Estimated by a model fitted to DFT

We ran ML-r2SCAN on Mg(i), q = 0 in SiC (4H) and found that its diffusion barrier is 2.02 eV.